Machine-learning estimates, not calculations

With estimated r2SCAN+rVV10, we obtain for the B-ended MoB2 (0001)/Ni (001) interface (remark: this method has passed no lab check, and failed one on pairs that react) a work of separation of 4.83 J/m².
Calculations on R-3m Bi2Te3(0001) on P-3c1 Mg4Ta2O9(0001) with estimated r2SCAN+rVV10 yield a work of separation of 0.38 J/m².
Calculations on TiC (100) deposited on Co2B (110) with estimated r2SCAN+rVV10 yield a work of separation of 3.53 J/m².
With estimated r2SCAN+rVV10, we obtain for NiAl(110) on V-ended V3Si(111) (A15 structure) (remark: this method has passed no lab check, and failed one on pairs that react) a work of separation of 3.59 J/m².
With estimated r2SCAN+rVV10, we obtain for WB2 (0001) deposited on Nb4N5 (100) a work of separation of 3.6 J/m².
With estimated r2SCAN+rVV10, we obtain for Fm-3m Cu(110) on P4/mmm TlAlF4(001) (remark: this method failed a lab check: work of separation) a work of separation of 0.44 J/m².
Calculations on the quartz-structured GeO2 (0001)/Y (0001) interface with estimated r2SCAN+rVV10 (remark: this method failed a lab check: a work of adhesion's change between two substrates) yield a work of separation of 3.21 J/m².
With estimated r2SCAN+rVV10, we obtain for Al (100) deposited on TbAs (100) a work of separation of 1.37 J/m².